# A fitted model's guesses for possibly hypothetical materials

Within ML-r2SCAN+rVV10 shifted to the HSE06 gap, CrKGeSe$_{3}$ (space group P2$_{1}$/m, monoclinic) is found to have an absorption threshold for vertical transitions at α = 1 μm⁻¹ of 1.51 eV.

ordered In$_{0.5}$Al$_{0.5}$CrS$_{3}$ (space group R3, rhombohedral) was studied in ML-r2SCAN+U, where its zero-point vibrational energy (ZPVE) equals 45.5 meV per atom.

Within ML-r2SCANh, Ag2AlBS4 (space group I-4) is found to have a predicted E$_{g}$^dir of 3.42 eV.

cubic boron antimonide was studied in ML-r2SCAN+rVV10, where its lattice vibrational free energy at 200 K equals 56.9 meV per atom.